Estimated by a model fitted to DFT

{"formula": "Fm-3m HoTe(100) on Cmcm Hf3AlN(001)", "xc": "ML-estimated r²SCAN+rVV10", "work of separation [J/m²]": 1.8}
{"formula": "body-centered cubic W(111)/tetragonal FePt(001) interface", "xc": "ML-estimated r²SCAN+rVV10", "work of separation [J/m²]": 5.2}
{"formula": "orthorhombic Ru₂Si(100)/orthorhombic PdSi(101) interface", "xc": "ML-estimated r²SCAN+rVV10", "work of separation [J/m²]": 3.9}
{"formula": "orthorhombic CoGe₂(110)/tetragonal ZnGeAs₂(110) interface", "xc": "ML-estimated r²SCAN+rVV10", "remark": "this method failed a lab check: work of separation", "work of separation [J/m²]": 1.7}
{"formula": "hexagonal Pd₂Ge(112̄1)/trigonal Ag₂F(011̄1) interface", "xc": "ML-estimated r²SCAN+rVV10", "work of separation [J/m²]": 1.7}
{"formula": "cubic AuZn(110)/tetragonal Nb₂₁S₈(110) interface", "xc": "ML-estimated r²SCAN+rVV10", "work of separation [J/m²]": 3.6}
{"formula": "ζ-Fe2N-type W₂C(101)/cubic K₂SnCl₆(111) interface", "xc": "ML-estimated r²SCAN+rVV10", "remark": "this method failed a lab check: work of separation", "work of separation [J/m²]": 1.7}
{"formula": "Hf(0001) on NbSi2(11−21) (C40 structure)", "xc": "ML-estimated r²SCAN+rVV10", "remark": "this method has passed no lab check, and failed one on pairs that react", "work of separation [J/m²]": 4.2}
{"formula": "cubic CoSi₂(110)/L12 ThRh₃(100) interface", "xc": "ML-estimated r²SCAN+rVV10", "work of separation [J/m²]": 4.8}
{"formula": "body-centered cubic Na(110)/rhombohedral YI₃(0001) interface", "xc": "ML-estimated r²SCAN+rVV10", "remark": "this method failed a lab check: work of separation", "work of separation [J/m²]": 0.2}
{"formula": "Pa-3 CuS2(100) on P21/m ZrTe3(001)", "xc": "ML-estimated r²SCAN+rVV10", "work of separation [J/m²]": 0.3}
{"formula": "orthorhombic HfSi₂(010)/tetragonal TiH₂(101) interface", "xc": "ML-estimated r²SCAN+rVV10", "work of separation [J/m²]": 2.7}
{"formula": "Fm-3m Co2MnAl(110) on Pbam Bi2Al4O9(010)", "xc": "ML-estimated r²SCAN+rVV10", "remark": "this method failed a lab check: work of separation", "work of separation [J/m²]": 1.2}
{"formula": "C49 HfGe₂(010)/cubic PbSe(100) interface", "xc": "ML-estimated r²SCAN+rVV10", "remark": "this method failed a lab check: work of separation", "work of separation [J/m²]": 1.2}
{"formula": "hexagonal TaS₂(0001)/tetragonal Hf₂Si(101) interface", "xc": "ML-estimated r²SCAN+rVV10", "work of separation [J/m²]": 2.2}
{"formula": "P63/m Nb3S4(10-10) on Fm-3m InTe(100)", "xc": "ML-estimated r²SCAN+rVV10", "work of separation [J/m²]": 1.3}